{"compound": "GeGaAlO4", "space_group": "P1", "method": "ML-DFT-r2SCAN", "bulk modulus of elasticity [GPa]": 83}